{"formula": "Sc₆Te₂S", "sg": "#12", "xc": "ML-PBEsol + spin-orbit coupling", "ρ(300 K) [μΩ·cm]": 77}
{"formula": "Sc₃Ru₃BC₂", "sg": "#189", "xc": "ML-DFT (PBEsol)", "ρ(300 K) [μΩ·cm]": 38.5}